These calculated values have been blurred a little, so none is exact

Formula	Symmetry	Case	Functional	Remark	Result
α-Al2O3	-	-3 state of Al-site Sc with an adjacent Al vacancy	approximate HSE06	-	migration barrier (in all three dimensions) 2.63 eV
fluorite CaF2	-	interstitial Co atom [+2], unpaired electrons: 3	approximate r2SCAN	By the program's test, r2SCAN's top is a crossing of two electronic states, and not a smooth saddle	migration energy (in all three dimensions) 2.72 eV
Y3Al5O12	-	interstitially diffusing Sn in the +4 charge state, garnet	approximate r2SCAN	r2SCAN's barrier changed by -0.30 eV from the smaller supercell to the larger, so it may not be converged in the cell's size; In r2SCAN a form with the displaced host atom further from the guest, or the host further rearranged, lies up to 0.2 eV below the lowest compact form	migration energy (in all three dimensions) 2.29 eV
CoSi2	-	Cu_Co–V_Co pair, fluorite-type	approximate r2SCAN	-	diffusion barrier (in all three dimensions) 2.3 eV
GeO2	-	Zn(i)^+2, rutile	approximate r2SCAN	-	kinetic barrier to long-range diffusion (along [0 0 1]) 0.02 eV
SiO2	-	Sb interstitial in the +3 charge state, α-quartz	approximate r2SCAN	The lowest form's or the saddle's largest moves, in the smaller cell and then in HSE06, add up to over 0.8 Å, so HSE06's value is less sure	migration barrier (along [0 0 1]) 0.25 eV
SnO2	P42/mnm	ruthenium migration by the interstitial mechanism, rutile, charge +2	approximate r2SCAN	At the highest saddle the closed shell isn't the lowest electronic state; If the spin changes on the way, to 2 unpaired electrons, the barrier in r2SCAN could be as low as 1.88 eV	migration barrier (in all three dimensions) 2.56 eV
Si3N4	-	diffusing S interstitials in the -2 charge state, β-phase	approximate HSE06	-	migration barrier (along [0 0 1]) 0.15 eV
TiO2	I41/amd	+5 state of Ta_i, anatase	approximate HSE06	In r2SCAN a form with the displaced host atom further from the guest, or the host further rearranged, lies up to 0.3 eV below the lowest compact form	rate-limiting migration barrier (in all three dimensions) 1.99 eV
C	Fd-3m	Ca_int^+2, diamond-cubic, unpaired electrons: 2	approximate r2SCAN	In r2SCAN a form with the displaced host atom further from the guest, or the host further rearranged, lies up to 0.6 eV below the lowest compact form; If the spin changes on the way, to 0 unpaired electrons, the barrier in r2SCAN could be as low as 2.29 eV, or lower if opposite spins part; If the spin changes on the way, to 0 unpaired electrons, the barrier in HSE06 could be as low as 2.50 eV, or lower if opposite spins part	kinetic barrier to long-range diffusion (in all three dimensions) 1.99 eV
silicon	-	K interstitial carrying total charge +1	approximate r2SCAN	-	migration barrier (in all three dimensions) 1.56 eV
ZnTe	-	Ti_Zn–V_Zn complex [0], zinc-blende	approximate r2SCAN	-	energy barrier for diffusion (excluding formation) (in all three dimensions) 0.66 eV